# Surrogate-model predictions for possibly hypothetical materials

amorphous S65Sr35 oxide by ML-r²SCAN (remark: a learned potential made the glass) -> energy of formation per atom -2.5 eV per atom
Rh4Zn3Ge [I4/mmm], (001) surface by ML-RPBE -> ΔE_C (RPBE) 2.1 eV
Hf₄GaC₂ [R3̄m], neutral vacant C site (Va_{C}), at the C-rich extreme by ML-r²SCAN -> defect formation enthalpy ΔH_f 3.3 eV
RuIn₃₁Sb₃₂ [P4̄3m], (211) surface by ML-r2SCAN+rVV10 -> work function 4.5 eV
ZrTe₂ bilayer by ML-r2SCAN+rVV10 (remark: this method failed a lab check) -> energy per unit area required to separate the layers 0.32 J/m2
K₂BaPuF₈ [I4̄m2] by ML-r2SCANh -> static k value 7
junction between AlAs₀.₀₆₂₅P₀.₉₃₇₅ and AlAs₀.₃₇₅P₀.₆₂₅, strained to GaAs (001) by ML-HSE06 + SOC (remark: this method failed a lab check) -> valence band offset ΔE_v (positive if lower in the second layer) -0.1 eV
cubic antiperovskite Ca₃PN (100) covered by chalcopyrite CuAlTe₂ (110) by ML-r2SCAN+rVV10 with HSE06 band edges -> valence band offset ΔE_v (positive if lower in the substrate) -0.5 eV
NaBiSe₂ [Fd3̄m], (311) surface by ML-r²SCAN -> γ_surf 0.4 J/m2
ZnScGaSnN₄ [P2₁] by ML-r2SCAN+rVV10 -> bulk modulus K 162 GPa
ScTa4Mo5 [P4/mmm], (001) surface by ML-RPBE -> ΔE_O (RPBE) -2.3 eV
SiNiSe₅S₃ [R3̄m] by ML-r2SCAN+rVV10 -> predicted band-gap energy 0.0 eV
Hf [P6₃/mmc], dilute Zr solute by ML-r²SCAN -> solution enthalpy referenced to the pure solute element 0.1 eV
Ba₆MnSc(BO₃)₆ [P1̄] by ML-HSE06 -> electronic contribution to the dielectric constant 3.3
ZrMnSb₂ [P3̄m1], (101̄0) surface by ML-r²SCAN -> work function 4.7 eV
eta-carbide W₃Mn₃C by ML-r²SCAN -> ρ(300 K) 144 μΩ cm
NaIrSi [P4/nmm] by ML-r²SCAN -> ρ(300 K) 25 μΩ cm
Ni₀.₄₁Al₀.₃₁Co₀.₂₈ glass by ML-r²SCAN (remark: a learned potential made the glass; the modulus is about 15% above a fully relaxed glass's) -> Young's modulus (Y) 138 GPa
RbCeAlSe₄ [P2₁/m] by ML-r2SCAN+rVV10 -> effective mass of holes 1.0 m_0
MnRh5Ge6 [I-4m2] by ML-r²SCAN -> predicted band-gap energy 0.0 eV
amorphous TiAlGeOxNy (Ti:Al:Ge = 49:41:10, O:N = 83:17) by ML-r2SCAN+rVV10 (remark: a learned potential made the glass) -> ΔE_form -2.8 eV per atom
TaNbO₅ [P2₁/c] by ML-r²SCAN -> effective mass of electrons 0.8 m_0
junction between β-AlGaO₃ and β-Al₀.₅In₀.₂₅Ga₁.₂₅O₃, strained to β-In₂O₃ (2̄01) by an ML model of a dielectric-dependent hybrid + SOC (remark: this method failed a lab check) -> conduction band offset ΔE_c (positive if lower in the first layer) -0.4 eV
Zr₅Sc₅Pt₆C₂ [P6₃/mcm] by ML-r²SCAN -> bulk modulus K 147 GPa